Machine-learning estimates, not calculations

* Pm-3m TmMg(110) on P2/c GdTaO4(001): ML-predicted r2SCAN+rVV10 (remark: this method failed a lab check: work of separation) ideal work of separation (W_sep) 1.8 J/m^2
* Sc₅Ge₃ (101̄0)/Ba₃P₄ (010): ML-predicted r2SCAN+rVV10 (remark: this method failed a lab check: work of separation) ideal work of separation (W_sep) 1.5 J/m^2
* Ca (100)/CsPbCl₃ (100): ML-predicted r2SCAN+rVV10 (remark: this method failed a lab check: work of separation) ideal work of separation (W_sep) 0.9 J/m^2
* P63/mmc Ru(10-11) on P4/mmm NbRu(110): ML-predicted r2SCAN+rVV10 ideal work of separation (W_sep) 5.5 J/m^2